Crystal; Method; Remark; Energy of formation ΔE_f [eV atom⁻¹]
amorphous Ga93Al7 oxide; ML-r2SCAN+rVV10; a learned potential made the glass; -2.1
amorphous Zr43Bi31Ti26 oxide; ML-r2SCAN+rVV10; a learned potential made the glass; -2.9
amorphous Ge0.64Se0.2Sb0.1Te0.06; ML-r2SCAN+rVV10; a learned potential made the glass; 0.1
amorphous Se0.52Ge0.2Te0.17Sb0.11; ML-r2SCAN+rVV10; a learned potential made the glass; -0.1
amorphous Zr55P45 oxide; ML-r2SCAN+rVV10; a learned potential made the glass; -3.1
amorphous La71Mo29 oxide; ML-r2SCAN+rVV10; a learned potential made the glass; -3.3
amorphous Sr52N36C12 at 2.089 g/cm³; ML-r2SCAN+rVV10; a learned potential made the glass; -0.7
amorphous hafnium aluminum zirconium lanthanum oxynitride (Al/(Hf+Al+Zr+La) = 0.26, Zr/(Hf+Al+Zr+La) = 0.15, La/(Hf+Al+Zr+La) = 0.09, N/(N+O) = 0.38); ML-r2SCAN+rVV10; a learned potential made the glass; -2.8
amorphous Ga47As45Zn8 oxide; ML-r2SCAN+rVV10; a learned potential made the glass; -1.8
amorphous Ge0.49Te0.38Sb0.09As0.04; ML-r2SCAN+rVV10; a learned potential made the glass; 0.1
amorphous Si69Ti16Ni15 oxide; ML-r2SCAN+rVV10; a learned potential made the glass; -2.9
amorphous Se0.62As0.23Ge0.15; ML-r2SCAN+rVV10; a learned potential made the glass; -0.1